Estimates, from a fitted model

Columns: ML-estimated forbidden gap [electron-volts]; ML-estimated volume per atom [Å³]; ML-estimated bulk modulus [gigapascals]; ML-estimated ion-clamped dielectric constant
MgSnC2, 1.93, 15.3, 79, 7.0
Ge4Sb3S8Cl, 1.81, 25, 25, 8.4
SbCl, 1.53, 30, 17, 7.2
La3PrS6, 2.29, 25, 73, 6.7
barium aluminum sulfide, 5.01, 25, 38, 4.20
Cs3RhCl6, 2.32, 33, 15, 2.76
Tl2Ga3CuS6, 2.22, 23, 42, 6.0
Mg2As2Se3O2, 2.18, 21, 34, 6.8
K2Sb4O11, 3.26, 14.5, 110, 3.19
K3Ag9(PS4)4, 2.70, 22, 38, 5.3
Cu3As0.95S4F0.05, 1.33, 18.4, 80, 9.7
AgTbPdO3, 1.51, 13.7, 130, 6.4
Li0.98Ag0.02I, 5.71, 27, 20, 3.71
Cu1.9364Ag0.1236Zn1.02Ge0.57Si0.41Se4, 1.59, 22, 68, 8.1
Ga0.878In0.122As0.06Sb0.94, 0.59, 29, 56, 14.6
KPb0.25Mn0.75I3, 2.61, 39, 15, 4.43
In0.16TePb0.84, 0.33, 33, 39, 26.7
Cu0.86InMn0.14S2, 1.59, 21, 67, 7.1
Ag0.96Na0.04ScO2, 4.00, 13.8, 140, 5.00
Rb2Sn(AuS2)2, 2.80, 28, 17, 4.90
YTmO3, 5.88, 14.1, 150, 3.70
Cs2VAgS1.2Se2.8, 1.49, 33, 17, 4.76
Dy0.5Sc1.5S3, 1.79, 21, 80, 7.4
MnZnS1.4O0.6, 2.83, 18.1, 75, 5.2